Rough figures, taken from calculations and perturbed at random.

Estimated work of interfacial separation for Cmcm YSi(111) on Pca21 Bi2MoO6(110) (remark: this method failed a lab check: work of separation) (approximate r2SCAN+rVV10): about 2.63 J/m².
Based on approximate r2SCAN+rVV10 with HSE06 band edges, the Ec(HfSe₂) - Ec(Ga₂O₃) for P-3m1 HfSe2(0001) on R-3c Ga2O3(0001) is estimated at about -3.0 eV.
As for H in an interfacial interstitial site of the Si-on-Si₀.₇₅Ge₀.₂₅(001) heterostructure (1.66·10¹⁴ at./cm²) (remark: the alloy is an ordered stand-in), the interface segregation energy E_seg with respect to bulk Si with approximate HSE06 hybrid DFT comes out at 0.03 eV.
Property: Ec(Ge) - Ec(Al₀.₁₂₅Ga₀.₈₇₅P₀.₅Sb₀.₅); system: the junction between Al₀.₁₂₅Ga₀.₈₇₅P₀.₅Sb₀.₅ and Ge (substrate: Ge(110)) (remark: this method failed a lab check: barrier for electrons); approximate HSE06+SOC value: -0.2 eV.
Turning to the molybdenum–vacancy pair moving on the gold sublattice in Au (gold) (#225, fcc), the approximate r2SCAN meta-GGA E_bind of the vacancy-impurity complex (attractive if > 0) amounts to about 0.03 eV.
Question: For the complex formed by a nitrogen dopant on an oxygen site and antisite zinc on the gallium sublattice in InGaZnO₄ (IGZO) (#10, alloy with ordered site occupancy) (remark: the host may rearrange around N_O–Zn_Ga(+2)), what is the E(+2/-1) - E_VBM in approximate HSE06 hybrid DFT? Answer: 1.7 eV.
If approximate r2SCAN+rVV10 with HSE06 band edges is used for monolayer MoSi₂N₄ stacked on monolayer PtSSe, the resulting Ec(MoSi₂N₄) - Ec(PtSSe) is about -0.19 eV.
Note on the complex formed by antisite arsenic on the boron sublattice and antisite arsenic on the boron sublattice in c-boron arsenide: binding energy Eb (As_B⁺¹ + As_B⁺² ⇌ (As_B–As_B)⁺³, > 0 is attractive) with approximate HSE06 hybrid DFT is about -0.75 eV.
Result for the complex formed by an aluminum-site vacancy and a hydrogen interstitial defect in 2H-aluminum nitride, approximate HSE06 hybrid DFT level, E(+1/0) - E_VBM: 0.87 eV.
Method: approximate HSE06 hybrid DFT; property: E(+2/0) - E_VBM; structure: the complex formed by a silicon dopant on a germanium site and an oxygen-site vacancy in tetragonal germanium dioxide; value: about 2.83 eV.
Using approximate HSE06 hybrid DFT, we find that the band offset shift (Al₀.₅Ga₀.₅As − GaAs) for Cl as an interstitial at the interface of Al0.5Ga0.5As on GaAs(001) (1.56×10¹⁴ per cm²) is about 0.05 eV.
The short answer is that the approximate r2SCAN meta-GGA interface segregation energy E_seg with respect to bulk Ge for GaAs on Ge(001) with Te incorporated on Ge sites at the interface (0.78·10¹⁴ at./cm²) is about -0.32 eV.
For the complex formed by an aluminum dopant on a gallium site and a native oxygen interstitial in InGaZnO₄ (IGZO) (#10, alloy with ordered site occupancy), we find the approximate HSE06 hybrid DFT binding energy Eb (neutral defects, > 0 is attractive) to be 0.39 eV.
Modelling the complex formed by a carbon dopant on an oxygen site and an yttrium dopant on a hafnium site in m-hafnium oxide with approximate HSE06 hybrid DFT, one finds that the metastable E(-1/-2) - E_VBM is 3.95 eV.
The approximate HSE06 hybrid DFT data give the binding energy Eb (La_Al⁰ + Ti_Al⁻¹ ⇌ (La_Al–Ti_Al)⁻¹, > 0 is attractive) for the complex formed by a lanthanum dopant on an aluminum site and a titanium dopant on an aluminum site in corundum (alumina) as about 0.07 eV.
